Key facts about SbZnIO2 (Pbam)
• ML-estimated atomic volume Ω: 21 Å³

We take the ML-estimated volume per atom of Cs₂Hg₂H₂Cl₄Br₂O to be 25 Å³/atom.